CaSiAsP (space group I2₁2₁2₁)
functional: ML-r2SCAN+rVV10
remark: without LO-TO splitting
maximum zone-center phonon frequency (no LO-TO splitting): 475 cm^-1

Bi2CdO4 (space group P-1)
functional: ML-HSE06 hybrid DFT
estimated band gap: 3.4 eV

NbTb₂Ni₂ (space group P4/mbm)
functional: ML-r2SCAN meta-GGA
compression modulus: 98 GPa

amorphous Hf66Mg21Al13 oxide
functional: ML-r2SCAN with HSE06's shift
remark: a learned potential made the glass; this method failed a lab check
estimated Eg (Tauc): 5.6 eV

ScRhSb (space group Pnma), neutral Rh vacancy, Rh-rich
functional: ML-r2SCAN meta-GGA
E_form: 1.5 eV

amorphous SiO₂/HfO₂ stack with an oxide layer whose cations are 75% yttrium and 25% silver
functional: ML-r2SCAN meta-GGA
remark: a learned potential made the glass; this method failed a lab check; the HfO2 is largely crystalline
threshold voltage shift: -0.70 V

monolayer WSSe (S side down) on Ir(110)
functional: ML-r2SCAN+rVV10
unrelaxed work of separation W_sep: 1.7 J m-2

Zn4Co4AsP7O28 (space group P-1), at 300 K
functional: ML-r2SCAN+U
kL (no isotope scattering): 2.8 W/m·K